Estimates from a network trained on simulations for materials that may not exist:

At the ML-r²SCAN with HSE06's shift level, SiYOxNy glass (Si:Y = 96:4, O:N = 62:38) (remark: a learned potential made the glass; this method failed a lab check) shows a predicted Tauc gap of 5.12 eV.
According to ML-r²SCAN+rVV10 with HSE06 band edges, Si2N2O(110) grown on HfS2(0001) has a valence band discontinuity ΔEv (positive if higher in Si2N2O) of -0.04 eV.
According to ML-r2SCAN, a stack with a mixed oxide of dysprosium (50%) and radium (50%) between amorphous SiO2 and amorphous HfO2 (remark: a learned potential made the glass; this method failed a lab check; the HfO2 is largely crystalline) has a Vth change of -0.767 V.
According to ML-r²SCAN+rVV10, Ti(0001) on ZrN(001) (rock salt structure) (remark: this method failed a lab check) has a work of separation (WoS) of 3.30 J/m^2.
At the ML-r²SCAN+rVV10 level, amorphous Si82Ta18 oxynitride with 23% N (remark: a learned potential made the glass) shows a Young modulus of 98 GPa.
According to ML-r²SCAN+rVV10, bilayer ScCl3 (remark: this method failed a lab check) has an interlayer separation energy of 0.162 J/m^2.
At the ML-HSE06+SOC level, Al0.875Ga0.125P/Zn0.6875Mg0.3125S0.0625Se0.9375 on GaP(001) (remark: this method failed a lab check) shows a valence band discontinuity ΔEv (positive if higher in Al0.875Ga0.125P) of 0.08 eV.
According to ML-r²SCAN with HSE06 band edges, a vanadium atom occupying an In lattice site in Ga2 In1 P3 (Cc, #9) (Δμ at the growth limit of lowest defect ΔHf) (remark: further charges may be stable) has a formation energy for EF in the middle of the band gap of 1.46 eV.
At the ML-r2SCAN level, Ga6 Ni5 O14 (P2/m, #10) shows a bulk modulus K of 188 GPa.
At the ML-r2SCAN level, Cd3 In4 Mg1 S10 (Cm, #8) shows a r2SCAN-BTE orientationally averaged lattice thermal conductivity at 300 K in the isotopically pure limit of 3.3 W/m·K.
According to ML-HSE06, GaAlP2 (Pna21) has a high-frequency dielectric constant ε∞ of 8.2.
At the ML-r2SCAN level, the (211) surface of Ti3Ni20B6 (Fm-3m) shows a workfunction of 4.68 eV.